Read every value below as a machine-learned estimate of what the stated method would give, not as a calculation or measurement. Some random noise has been added.

When the Cu_Si substitutional defect paired with the Hf interstitial at nearest-neighbour distance in silicon (remark: all defects neutral) is treated with ML-estimated HSE06, the pair binding energy is 2.5 eV.
System: the defect in Si made by adding interstitial B to a vacancy decorated with four Sn on adjacent substitutional sites; functional: ML-estimated HSE06; incremental binding energy (separate cluster and interstitial minus the combined complex, all neutral): about 4.94 eV.
The ML-estimated r2SCAN functional places the relaxed work of separation (cost per unit area of detaching the film, with the impurity on the more favourable face) for a layer of Na(110) on a substrate of Sn-ended Zr2SnC(0001) (211 MAX structure) with C at a coverage of 1.50 ML sandwiched between them (remark: not checked against measurements) at 0.0 J/m².
The value we adopt for the ML-estimated r2SCAN best-site segregation energy (interface minus semiconductor interior) of Mn at an interstitial site at the interface of HfSi2 on SiGe(001) (remark: an idealized interface) is about -2.90 eV.
Result for the Ni interstitial at the boundary between Si(001) and a film of RhSb (remark: an idealized interface), ML-estimated r2SCAN level, segregation energy (energy change on moving the dopant from inside the semiconductor to its most stable interface site): about -1.4 eV.
When the Sb_Ce substitutional defect and vanadium at an interstitial site side by side in CeO2 (Fm-3m) is treated with ML-estimated HSE06, the binding energy (energy released when two neutral defects form a neutral pair) is 2.33 eV.
[ML-estimated HSE06] The neutral complex binding energy for an interstitial Ru atom and interstitial C on neighbouring sites in wurtzite ZnO is 4.0 eV.
In the ML-estimated HSE06 description of a single Mn adatom as a nearest neighbour of an added Al atom on top of the layer in monolayer WSe2, the binding energy (energy released when two neutral defects form a neutral pair) is about 2.5 eV.
Applied to substitutional Mg located at the Si(111)/TiAl2 boundary (remark: an idealized interface), ML-estimated r2SCAN gives the segregation energy (energy change on moving the dopant from inside the semiconductor to its most stable interface site) as -4.3 eV.
The short answer is that the ML-estimated r2SCAN segregation energy per dopant atom for the AuGa2 (fluorite type)/SiGe(001) interface with one Te atom in place of a host Si atom (remark: an idealized interface) is about -2.0 eV.
Density functional theory with ML-estimated r2SCAN+rVV10 puts the interfacial work of separation for the TiN(001)/FeB-type TiB(210) junction incorporating C at an areal density of 10.2 nm^-2 (remark: this method has passed no lab check, and failed one on pairs that react) at about 0.7 J/m².
